Estimates for ideal, clean interfaces

1. Pm-3m NbIr3(100) on I-42d ZnCN2(110): ML-predicted r2SCAN+rVV10 (remark: this method failed a lab check: work of separation) ideal work of separation (W_sep) 1.57 J/m²
2. tetragonal AgGaSe2(101) covered by cubic LaH2(111): ML-predicted r2SCAN+rVV10 (remark: this method failed a lab check: work of separation) ideal work of separation (W_sep) 1.65 J/m²